Formula & Space group & Case & Method & Frequency below which heat is carried (90%) [cm-1] \\
\hline
RhI3 & P-31m & at 300 K & ML-r²SCAN+rVV10 & 73 \\
cubic RhHfSb & F$\bar{4}$3m & at 300 K & ML-DFT-r2SCAN & 148 \\
orthorhombic CdLaRbSe$_3$ & Cmcm & at 300 K & ML-r²SCAN+rVV10 & 106 \\
BaPd(CO3)2 & R-3 & at 300 K & ML-DFT-r2SCAN & 141 \\